Estimated by a model fitted to DFT

## NiB(111) [Cmcm] grown on Cu2CdSiS4(010) [Pmn2_1]
ML-estimated r²SCAN+rVV10 results
remark: this method failed a lab check: work of separation
work of separation: 0.96 J/m^2

## Pm-3m LiTl(110) on I4/mcm Mo5Si3(110)
ML-estimated r²SCAN+rVV10 results
work of separation: 2.15 J/m^2

## Ca(001) on MoN-ended MoN(11−20) (δ-MoN structure)
ML-estimated r²SCAN+rVV10 results
remark: this method has passed no lab check, and failed one on pairs that react
work of separation: 2.14 J/m^2

## Nb2B3(010) [Cmcm] grown on MoP(10-10) [P-6m2]
ML-estimated r²SCAN+rVV10 results
work of separation: 4.96 J/m^2

## TaSi2(10-10) [P6_422] grown on LaVO4(001) [P2_1/c]
ML-estimated r²SCAN+rVV10 results
remark: this method failed a lab check: work of separation
work of separation: 1.63 J/m^2

## Ti5Si4(001) [P4_12_12] grown on BAsO4(100) [I-4]
ML-estimated r²SCAN+rVV10 results
remark: this method failed a lab check: work of separation
work of separation: 2.9 J/m^2

## Ba3In2O6(001) [I4/mmm] grown on BeO(10-10) [P6_3mc]
ML-estimated r²SCAN+rVV10 results
work of separation: 1.62 J/m^2

## La(100) [Fm-3m] grown on K2MgH4(001) [I4/mmm]
ML-estimated r²SCAN+rVV10 results
remark: this method failed a lab check: work of separation
work of separation: 0.53 J/m^2